# Predictions of a model fitted to DFT (not first-principles results)

Compound & Symmetry & Case & Theory & Remark & Result \\
\hline
(001)-oriented Cr5Mn surface & P4/mmm & - & ML-r²SCAN & - & work function 3.8 eV \\
Sr2NH & Fd-3m & (100) surface & ML-r²SCAN & - & surface energy 0.5 J/m² \\
(010)-oriented PtSn3O5 surface & Cm & - & ML-r²SCAN & - & adsorption energy of H2O by r2SCAN -1.2 eV \\
Sc3Ca on amorphous HfSiO4 & - & - & ML-r²SCAN & a learned potential made the glass & unrelaxed work of separation 3.2 J/m² \\
BaCuSeGe2 & I-4m2 & - & ML-r²SCAN & - & bulk modulus 55 GPa \\
a-SiO2/a-HfO2 interface with ScO_x interlayer (Sc dose 10.9×10¹⁴ cm⁻²) & - & - & ML-r²SCAN & a learned potential made the glass; this method failed a lab check; the HfO2 is largely crystalline & threshold shift -0.12 V \\
Hf6Ta19Ga4Co5Sb9Ir3 & Cccm & - & ML-r²SCAN & - & bulk modulus 178 GPa \\
LaAu2Ru & Cmcm & - & ML-r²SCAN & - & plasma frequency 3.1 eV \\
LiMnAsO3 & P-6 & - & ML-HSE & - & electronic permittivity 3.4 \\
YBi2O4Br & P4/mmm & Bi_Y defect & ML-r²SCAN with HSE06 band edges & further charges may be stable & transition level above valence band (+1/0) 0.6 eV \\
amorphous Be0.6Hf0.4O1.4 on 4H-SiC & - & - & ML-r²SCAN with hybrid band edges & a learned potential made the glass; this method failed a lab check & electron barrier 1.3 eV \\
Si0.375Ge0.625/GaAs on Si(110) & - & - & ML-HSE06 with spin–orbit coupling & this method failed a lab check & hole barrier from the first layer into the second 0.2 eV \\